Surrogate-model predictions

* SiC (space group F-43m), 0 state of substitutional Ca on the Si sublattice diffusing with a Si vacancy, 3C: ML-estimated HSE06 kinetic barrier to long-range diffusion 5.75 eV